Approximate values from a learned model for known or invented materials (not calculations):

Calculations on the c-BN (110)–RhTe interface with ML-r2SCAN with HSE06 band edges (remark: this method failed a lab check) yield an electron barrier of 2.98 eV. With ML-DFT-r2SCAN, we obtain for amorphous Si₀.₅₃La₀.₃₁Ta₀.₁₆O₁.₉₂₅ (remark: a learned potential made the glass) a formation energy of -3.19 eV/atom. With ML-r2SCAN+rVV10, we obtain for F-43m SiC(110) on Fd-3m Co3O4(100) (remark: this method failed a lab check) a work of separation of 3.62 J/m². Calculations on amorphous Mo66Y34 oxynitride with 31% N with ML-r2SCAN+rVV10 (remark: a learned potential made the glass) yield a density of 5.55 g/cm³.